Se in the Cu matrix (T = 500 K) | ML-r²SCAN | GB segregation free energy: -0.8 eV